{"formula": "AgBi₂Mg", "sg": "P4/mmm, #123", "xc": "ML-DFT (r2SCAN)", "elastic stiffness C44 [GPa]": 9}
{"formula": "Eu₅Ge₃O", "sg": "P6₃/mcm, #193", "xc": "ML-DFT (r2SCAN)", "elastic stiffness C44 [GPa]": 35}
{"formula": "Ni2IrGe4", "sg": "C2/m", "xc": "ML-DFT (r2SCAN)", "elastic stiffness C44 [GPa]": 84}
{"formula": "pyrochlore Nd₂O₇Tc₂", "xc": "ML-DFT (r2SCAN)", "elastic stiffness C44 [GPa]": 94}
{"formula": "CaCuF₄", "sg": "Cc, #9", "xc": "ML-r2SCAN and HSE06", "elastic stiffness C44 [GPa]": 34}
{"formula": "HfIn₂Pd", "sg": "P4/mmm, #123", "xc": "ML-DFT (r2SCAN)", "elastic stiffness C44 [GPa]": 68}
{"formula": "Ca₂MnPt₃Sn₄", "sg": "P1, #1", "xc": "ML-DFT (r2SCAN)", "elastic stiffness C44 [GPa]": 23}
{"formula": "CrNbSi", "sg": "P6̄2m, #189", "xc": "ML-DFT (r2SCAN)", "elastic stiffness C44 [GPa]": 144}
{"formula": "Cr₆GeW", "sg": "Pm3̄, #200", "xc": "ML-DFT (r2SCAN)", "elastic stiffness C44 [GPa]": 106}
{"formula": "Ca₂CoO₄", "sg": "Pnma, #62", "xc": "ML-DFT (r2SCAN)", "elastic stiffness C44 [GPa]": 40}
{"formula": "DyGaPt₂", "sg": "Pnma, #62", "xc": "ML-DFT (r2SCAN)", "elastic stiffness C44 [GPa]": 48}
{"formula": "C₁₄H₁₄MnN₂O₅Cr₂", "sg": "C2/c, #15", "xc": "ML-r2SCAN+rVV10", "elastic stiffness C44 [GPa]": 7}
{"formula": "CuNaSe", "sg": "P6₃/mmc, #194", "xc": "ML-r2SCAN+rVV10", "elastic stiffness C44 [GPa]": 16}
{"formula": "SrCa4O8", "sg": "R-3m", "xc": "ML-r2SCAN+U", "elastic stiffness C44 [GPa]": 41}
{"formula": "Al₃HfPd", "sg": "I4mm, #107", "xc": "ML-DFT (r2SCAN)", "elastic stiffness C44 [GPa]": 70}
{"formula": "Au₂BRh₄Y₂", "sg": "I4/mmm, #139", "xc": "ML-DFT (r2SCAN)", "elastic stiffness C44 [GPa]": 58}
{"formula": "AlZn", "sg": "P2₁/m, #11", "xc": "ML-DFT (r2SCAN)", "elastic stiffness C44 [GPa]": 33}
{"formula": "Cd4Te3Se", "sg": "Pmm2", "xc": "ML-r2SCAN+rVV10 and r2SCAN", "elastic stiffness C44 [GPa]": 19}
{"formula": "HgSb₄Sr₂Zn₃", "sg": "P4̄m2, #115", "xc": "ML-DFT (r2SCAN)", "elastic stiffness C44 [GPa]": 16}
{"formula": "Au₃BaFe₃H₂Mn₆", "sg": "P4/mmm, #123", "xc": "ML-DFT (r2SCAN)", "elastic stiffness C44 [GPa]": 43}
{"formula": "Pd2SnSbTe2", "sg": "P-4m2", "xc": "ML-r2SCAN+rVV10", "elastic stiffness C44 [GPa]": 24}
{"formula": "Ba₁₈Cu₃Ir₃Os₂Si", "sg": "P3m1, #156", "xc": "ML-r2SCAN+rVV10", "elastic stiffness C44 [GPa]": 7}
{"formula": "C₂₆H₃₂N₂", "sg": "C2/m, #12", "xc": "ML-r2SCAN+rVV10", "elastic stiffness C44 [GPa]": 5}
{"formula": "C13H13GdN3O3", "sg": "P21", "xc": "ML-r2SCAN+rVV10", "elastic stiffness C44 [GPa]": 8}
{"formula": "C₁₇H₁₃AgBi₃O₆", "sg": "C2, #5", "xc": "ML-r2SCAN+rVV10", "elastic stiffness C44 [GPa]": 10}
{"formula": "Y4Pd3C5", "sg": "P-3m1", "xc": "ML-DFT (r2SCAN)", "elastic stiffness C44 [GPa]": 32}
{"formula": "Fe₂SeTe₃Zn₂", "sg": "P4̄m2, #115", "xc": "ML-DFT (r2SCAN)", "elastic stiffness C44 [GPa]": 28}
{"formula": "NiRu₃Ti₄", "sg": "Pmmm, #47", "xc": "ML-DFT (r2SCAN)", "elastic stiffness C44 [GPa]": 90}
{"formula": "Y5Mo2Sb", "sg": "I4/mcm", "xc": "ML-DFT (r2SCAN)", "elastic stiffness C44 [GPa]": 35}
{"formula": "GeIr₄Sb₃Sr₂", "sg": "P4̄m2, #115", "xc": "ML-DFT (r2SCAN)", "elastic stiffness C44 [GPa]": 50}
{"formula": "Cu₄GeRh", "sg": "F4̄3m, #216", "xc": "ML-DFT (r2SCAN)", "elastic stiffness C44 [GPa]": 68}
{"formula": "O₆PbTaV", "sg": "P4₂nm, #102", "xc": "ML-r2SCAN+U", "elastic stiffness C44 [GPa]": 65}